Surrogate-model predictions

ML-estimated r²SCAN+rVV10 gives ζ-Fe2N-structured Mo2C (110) with a Na (110) overlayer (remark: this method has passed no lab check, and failed one on pairs that react) a work of separation of 1.38 J/m^2.
ML-estimated r²SCAN+rVV10 gives Cmcm TiSi2(021) on Pm-3m PrCd(110) a work of separation of 2.32 J/m^2.
ML-estimated r²SCAN+rVV10 predicts that cubic KI (100) deposited on orthorhombic Bi2SiO5 (100) has a work of separation of 0.45 J/m^2.
ML-estimated r²SCAN+rVV10 gives tetragonal ThOSe (001) deposited on trigonal La2O2Se (01-11) a work of separation of 0.6 J/m^2.
ML-estimated r²SCAN+rVV10 predicts that cubic Al (111) deposited on rhombohedral La4Ti3O12 (01-12) (remark: this method failed a lab check: work of separation) has a work of separation of 1.32 J/m^2.
ML-estimated r²SCAN+rVV10 gives tetragonal SrZnF4 (112) deposited on tetragonal Ag2BaGeS4 (100) a work of separation of 0.75 J/m^2.
ML-estimated r²SCAN+rVV10 predicts that C40-structured VSi2 (0001) with a CuPd (110) overlayer (remark: this method has passed no lab check, and failed one on pairs that react) has a work of separation of 3.86 J/m^2.
ML-estimated r²SCAN+rVV10 predicts that hexagonal YB2 (11-20) deposited on rhombohedral RbHoO2 (10-14) (remark: this method failed a lab check: work of separation) has a work of separation of 1.28 J/m^2.
ML-estimated r²SCAN+rVV10 predicts that Fd-3m LuIr2(100) on P4/nmm BiOBr(001) (remark: this method failed a lab check: work of separation) has a work of separation of 0.75 J/m^2.
ML-estimated r²SCAN+rVV10 predicts that P-6m2 MoP(10-10) on C2/c MgGeO3(110) (remark: this method failed a lab check: work of separation) has a work of separation of 0.6 J/m^2.
ML-estimated r²SCAN+rVV10 gives trigonal Er2O2Se (0001) deposited on cubic KBr (100) a work of separation of 0.28 J/m^2.
ML-estimated r²SCAN+rVV10 gives Cr(110) on HfSi2(111) (C49 structure) (remark: this method has passed no lab check, and failed one on pairs that react) a work of separation of 4.2 J/m^2.
ML-estimated r²SCAN+rVV10 gives cubic Al (100) deposited on trigonal SrZn2P2 (0001) (remark: this method failed a lab check: work of separation) a work of separation of 0.98 J/m^2.
ML-estimated r²SCAN+rVV10 gives CrB-structured TaB (111) with a Mo (110) overlayer (remark: this method has passed no lab check, and failed one on pairs that react) a work of separation of 5.08 J/m^2.
ML-estimated r²SCAN+rVV10 predicts that rhombohedral Ti8C5 (01-12) deposited on orthorhombic RuAs2 (101) (remark: this method failed a lab check: work of separation) has a work of separation of 3.42 J/m^2.
ML-estimated r²SCAN+rVV10 gives hexagonal AlB2 (0001) deposited on cubic ZnTe (111)B (remark: this method failed a lab check: work of separation) a work of separation of 0.51 J/m^2.